Estimates, from a fitted model

Columns: ML-estimated volume per atom [Å³]; ML-estimated energy of formation [eV atom⁻¹]; ML-estimated linear thermal expansion coefficient [10⁻⁶/K]
ZnCo10Sb6, 15.37 -0.13 13
La3In2Ir2, 25.3 -0.74 12
CaH4Ge2S2N2O2, 14.44 -1.0 12
Lu2Ti17, 18.60 -0.04 9
BeCl2F4H18Ho18N2, 14.71 -1.3 14
Cu4Se9Ti4, 20.0 -0.9 14
Ta0.9P0.1F5, 14.72 -3.3 26
GdPK5C0.2N0.8O7, 16.98 -2.4 24
Tb3RhS7, 19.92 -1.8 12
Nd2BaCo0.04Ni0.96O5, 14.60 -3.0 12
Eu5Ga2P6, 24.8 -1.2 12
RbSn0.05Pb0.95F3, 20.6 -2.6 21
Ag2HgBr4, 29.0 -0.56 21
TaVS2, 15.02 -1.1 10
R-3c SrLa(ZnO3)2, 12.62 -2.4 14
TmCuP2, 16.58 -0.9 13